Neural-network predictions (not first-principles results):

formula  theory  remark  n-type Schottky barrier [eV]
cubic ScAl₃(100) deposited on monoclinic AlGa₃N₄(010) [wurtzite (11-20)]  ML-r²SCAN+rVV10 with HSE06 band edges  this method failed a lab check  1.24
P6/mmm ThNi2(0001) on P43212 Y2Ge2O7(001), fit 2  ML-r²SCAN+rVV10 with HSE06 band edges  this method failed a lab check  1.19
cubic TiN(100) deposited on tetragonal Sr₄As₂O(001)  ML-r²SCAN+rVV10 with HSE06 band edges  this method failed a lab check  0.27
tetragonal MoO₂(100) deposited on wolframite-type InNbO₄(010)  ML-r²SCAN+rVV10 with HSE06 band edges  this method failed a lab check  1.82
orthorhombic YGe₃(010) deposited on B1 MgO(100)  ML-r²SCAN+rVV10 with HSE06 band edges  this method failed a lab check  1.80
A15 W(111) deposited on hexagonal SrIn₂P₂(0001)  ML-r²SCAN+rVV10 with HSE06 band edges  this method failed a lab check  0.78
tetragonal MoSi₂(101) deposited on bixbyite Gd₂O₃(110)  ML-r²SCAN+rVV10 with HSE06 band edges  this method failed a lab check; 4f levels left out  1.71
Fm-3m Al(100) on I-42m Ag2BaGeS4(100)  ML-r²SCAN+rVV10 with HSE06 band edges  this method failed a lab check  0.95
tetragonal ZrSiSe(001) deposited on tetragonal Ba₃In₂O₆(001)  ML-r²SCAN+rVV10 with HSE06 band edges  this method failed a lab check  1.16
F-43m NiMnSb(111) on P-3m1 ZrSe2(0001)  ML-r²SCAN+rVV10 with HSE06 band edges  this method failed a lab check  0.18
cubic Nb₃Pt(100) deposited on rhombohedral Sb₂Te₃(0001)  ML-r²SCAN+rVV10 with HSE06 band edges  this method failed a lab check  -0.01
tetragonal TiAl(001) deposited on cubic ZnTe(100), coincidence cell 2  ML-r²SCAN+rVV10 with HSE06 band edges  this method failed a lab check  1.33
hexagonal TaB₂(101̄1) deposited on orthorhombic Si₂CN₄(100)  ML-r²SCAN+rVV10 with HSE06 band edges  this method failed a lab check  3.22
hexagonal La(0001) deposited on Sb₂S₂Se(0001) [R3̄m]  ML-r²SCAN+rVV10 with HSE06 band edges  this method failed a lab check  -0.08
hexagonal BaAg₅(0001) deposited on monoclinic SrSiO₃(101̄)  ML-r²SCAN+rVV10 with HSE06 band edges  this method failed a lab check  1.59
hexagonal Be(0001) deposited on orthorhombic Mg₂SiO₄(100)  ML-r²SCAN+rVV10 with HSE06 band edges  this method failed a lab check  3.72
anti-ThCr2Si2-type La₂BiO₂(103) deposited on tetragonal Zr₃GeO₈(001)  ML-r²SCAN+rVV10 with HSE06 band edges  this method failed a lab check  1.25
tetragonal MoSi₂(101) deposited on rhombohedral CaPtF₆(011̄2)  ML-r²SCAN+rVV10 with HSE06 band edges  this method failed a lab check  1.15
trigonal TiSe₂(0001) deposited on cubic ThO₂(111)  ML-r²SCAN+rVV10 with HSE06 band edges  this method failed a lab check  4.58
body-centered cubic Na(110) deposited on cubic C(111)  ML-r²SCAN+rVV10 with HSE06 band edges  this method failed a lab check  3.92
hexagonal AuSn(101̄1) deposited on cubic K₂Pt(110)  ML-r²SCAN+rVV10 with HSE06 band edges  this method failed a lab check  0.52
C2/m CuAl(001) on Fd-3m C(111), fit 4  ML-r²SCAN+rVV10 with HSE06 band edges  this method failed a lab check  4.30
TiSi₂(010) [Cmcm] deposited on rhombohedral InGaZnO₄(112̄0)  ML-r²SCAN+rVV10 with HSE06 band edges  this method failed a lab check  -0.11
hexagonal MoC(101̄0) deposited on B3 AlSb(100)  ML-r²SCAN+rVV10 with HSE06 band edges  this method failed a lab check  1.04
cubic NdSe(100) deposited on SiO₂(001) [P4₁2₁2]  ML-r²SCAN+rVV10 with HSE06 band edges  this method failed a lab check; 4f levels left out  2.54
MAX-phase V₂GaC(0001) deposited on cubic LaAlO₃(100)  ML-r²SCAN+rVV10 with HSE06 band edges  this method failed a lab check  0.85
tetragonal NbP(101) deposited on antiferroelectric PbZrO₃(001)  ML-r²SCAN+rVV10 with HSE06 band edges  this method failed a lab check  0.69
I41/amd Sn(110) on P-421m AgYTe2(101)  ML-r²SCAN+rVV10 with HSE06 band edges  this method failed a lab check  0.71
face-centered cubic Ac(100) deposited on α-GaF₃(0001), coincidence cell 2  ML-r²SCAN+rVV10 with HSE06 band edges  this method failed a lab check  0.37
P21/m TaSe3(001) on F-43m HoAuSn(110), fit 2  ML-r²SCAN+rVV10 with HSE06 band edges  this method failed a lab check; 4f levels left out  0.07
MgCu2-type ScNi₂(100) deposited on cubic PbS(110)  ML-r²SCAN+rVV10 with HSE06 band edges  this method failed a lab check  -0.10
face-centered cubic Au(100) deposited on tetragonal CuGaS₂(110)  ML-r²SCAN+rVV10 with HSE06 band edges  this method failed a lab check  1.24